Predictions of a model fitted to DFT for known or invented materials (not calculations)

| crystal | functional | remark | work of adhesion [J m-2] |
|---|---|---|---|
| two-layer MgAsSe3 slab | ML-r²SCAN+rVV10 | this method failed a lab check | 0.242 |
| two-layer CuBr(OK) slab | ML-r²SCAN+rVV10 | this method failed a lab check | 0.258 |
| two-layer HfSiTe slab | ML-r²SCAN+rVV10 | this method failed a lab check | 0.442 |
| two-layer LaCl3 slab | ML-r²SCAN+rVV10 | this method failed a lab check | 0.312 |
| bilayer V2PdS6 | ML-r²SCAN+rVV10 | this method failed a lab check | 0.368 |
| two-layer CaC2Se6 slab | ML-r²SCAN+rVV10 | this method failed a lab check | 0.258 |
| bilayer Ta2Se3 | ML-r²SCAN+rVV10 | this method failed a lab check | 0.356 |
| two-layer VOF3 slab | ML-r²SCAN+rVV10 | this method failed a lab check | 0.230 |
| two-layer TaSe3 slab | ML-r²SCAN+rVV10 | this method failed a lab check | 0.381 |
| bilayer NbSe2I2 | ML-r²SCAN+rVV10 | this method failed a lab check | 0.232 |
| two-layer Pd2CS2 slab | ML-r²SCAN+rVV10 | this method failed a lab check | 0.388 |
| two-layer RhSeCl slab | ML-r²SCAN+rVV10 | this method failed a lab check | 0.276 |
| two-layer Bi2SeS2 slab | ML-r²SCAN+rVV10 | this method failed a lab check | 0.273 |
| bilayer NiNbSe4 | ML-r²SCAN+rVV10 | this method failed a lab check | 0.362 |
| bilayer ZrNbS4 | ML-r²SCAN+rVV10 | this method failed a lab check | 0.328 |
| two-layer Mg3Ge4O10(OH)2 slab | ML-r²SCAN+rVV10 | this method failed a lab check | 0.316 |
| two-layer Zr5P2Cl4 slab | ML-r²SCAN+rVV10 | this method failed a lab check | 0.298 |
| bilayer ZnSeO3(H2O) | ML-r²SCAN+rVV10 | this method failed a lab check | 0.267 |
| bilayer TiGeTe | ML-r²SCAN+rVV10 | this method failed a lab check | 0.462 |
| two-layer FeBr2 slab | ML-r²SCAN+rVV10 | this method failed a lab check | 0.214 |
| bilayer FeO2N2S2 | ML-r²SCAN+rVV10 | this method failed a lab check | 0.245 |
| two-layer BiS2 slab | ML-r²SCAN+rVV10 | this method failed a lab check | 0.374 |
| bilayer VTe5 | ML-r²SCAN+rVV10 | this method failed a lab check | 0.314 |